{"compound": "Ba2PbBr2ClF3", "space_group": "P-1", "system": "(001) surface", "method": "ML-r2SCAN+rVV10", "IP [eV]": 7.26}
{"compound": "ordered Ga0.75Al0.25N", "space_group": "Cm, #8", "system": "Zr replacing Al (Zr_Al)", "method": "ML-HSE06", "remark": "further charges may be stable", "transition level ε(+1/0) measured from the VBM [eV]": 3.62}
{"compound": "Fe12Zn3SnSe16", "space_group": "I-43m, #217", "method": "ML-r2SCAN+rVV10", "incompressibility [GPa]": 55}
{"compound": "LiNbW4", "space_group": "F-43m, #216", "method": "ML-r2SCAN", "formation energy [eV/atom]": 0.18}
{"compound": "Ti2AlN on InP(001)", "method": "ML-r2SCAN", "specific interfacial energy [J/m2]": -0.65}
{"compound": "Ge10Se84Si6 glass", "method": "an ML model of a learned potential", "density [g/cm3]": 3.84}
{"compound": "HAsTe", "space_group": "Cmcm, #63", "system": "neutral vacant H site (Va_H), H-rich", "method": "ML-r2SCAN+rVV10", "formation energy [eV]": 0.48}
{"compound": "La2HfSb2Te2Pt", "space_group": "P4/nmm", "system": "(201) surface", "method": "ML-r2SCAN+rVV10", "E_vac − E_F [eV]": 3.92}
{"compound": "Li3Ba2PaSe6", "space_group": "C2/m, #12", "method": "ML-r2SCAN+rVV10", "effective mass of a hole (m*_h) [m₀]": 1.53}
{"compound": "Sb26Se59Sn15 glass", "method": "ML-r2SCAN+rVV10", "remark": "a learned potential made the glass", "Young's modulus E [GPa]": 21.4}
{"compound": "Hf0.85Ta0.1Si0.05O2.05 glass", "method": "ML-r2SCAN+rVV10", "remark": "a learned potential made the glass", "density [g/cm3]": 9.02}
{"compound": "P42/mnm MoO2(001) on P4/nmm WO3(001)", "method": "ML-r2SCAN+rVV10", "remark": "this method failed a lab check", "work of interfacial separation [J/m2]": 1.10}
{"compound": "In0.8125Ga0.1875As0.5P0.5/GaAs0.0625Sb0.9375 on Ge(110)", "method": "ML-HSE06+SOC", "remark": "this method failed a lab check", "VBM of the first layer relative to the second layer [eV]": -1.04}
{"compound": "Mg3TaNi3Mo", "space_group": "R-3, #148", "method": "ML-r2SCAN", "room-temperature resistivity [micro-ohm cm]": 42.6}
{"compound": "Au(111) deposited on LaGaO3(100) (orthorhombic perovskite structure)", "method": "ML-r2SCAN+rVV10 with HSE06 band edges", "barrier height Φ_Bn [eV]": 2.56}
{"compound": "Pt", "system": "isolated Mg solute atom", "method": "ML-r2SCAN", "solution energy relative to the elemental solute [eV]": -2.61}
{"compound": "amorphous SiO2/HfO2 with an oxide layer of 50% Ba and 50% Cs", "method": "ML-r2SCAN", "remark": "a learned potential made the glass; this method failed a lab check; the HfO2 is largely crystalline", "V_th shift [V]": -1.845}
{"compound": "amorphous SiO2/HfO2 stack with an oxide layer whose cations are 75% actinium and 25% gallium", "method": "ML-r2SCAN", "remark": "a learned potential made the glass; this method failed a lab check; the HfO2 is largely crystalline", "V_th shift [V]": -0.498}
{"compound": "Cu2CdSiSe2S2", "space_group": "C2, #5", "system": "N replacing Se (N_Se)", "method": "ML-DD-RSH-CAM", "remark": "further charges may be stable", "transition level ε(0/-1) measured from the VBM [eV]": 1.19}
{"compound": "RhPb/In2AsP(001)", "method": "ML-r2SCAN", "specific interfacial energy [J/m2]": 0.40}
{"compound": "Ga", "space_group": "Fd-3m, #227", "system": "isolated Zn solute atom", "method": "ML-r2SCAN", "solution energy relative to the elemental solute [eV]": 0.25}
{"compound": "Mg10Cd4Te2Se6S9", "space_group": "P-1, #2", "method": "ML-r2SCAN and r2SCAN+rVV10", "electronic contribution to the dielectric constant": 6.21}
{"compound": "NiGaRhO4", "space_group": "P31m, #157", "method": "ML-r2SCAN+U", "CBM effective mass [m₀]": 0.69}
{"compound": "GaSe monolayer in contact with Co(0001)", "method": "ML-r2SCAN+rVV10", "W_ad (unrelaxed) [J/m2]": 0.81}
{"compound": "Ti5Ge3/4H-SiC(0001)", "method": "ML-r2SCAN", "specific interfacial energy [J/m2]": 2.00}
{"compound": "Cs5IO6", "space_group": "C2/m, #12", "method": "ML-r2SCAN", "CBM effective mass [m₀]": 0.54}
{"compound": "LaRh3/GaN(0001)", "method": "ML-r2SCAN", "specific interfacial energy [J/m2]": 1.04}
{"compound": "Ti19Pd5", "space_group": "Pmmm, #47", "system": "(011) facet", "method": "ML-r2SCAN", "surface energy [J/m2]": 2.05}
{"compound": "Fr2CuVSe4", "space_group": "C2, #5", "method": "ML-GW (G₀W₀@r2SCAN)", "estimated VBM–CBM gap [eV]": 2.12}
{"compound": "LaCuOS", "space_group": "P4/nmm, #129", "system": "F replacing O (F_O), in the growth that favours it most", "method": "ML-r2SCAN with HSE06 band edges", "remark": "further charges may be stable", "defect formation enthalpy with the Fermi energy at midgap [eV]": 0.76}
{"compound": "Ni15Pt21Rh14", "space_group": "P-62m, #189", "method": "ML-r2SCAN", "G-modulus [GPa]": 87}
{"compound": "NiPtCr2O6", "space_group": "Cmc21, #36", "method": "ML-r2SCAN+U and HSE06", "electronic contribution to the dielectric constant": 6.11}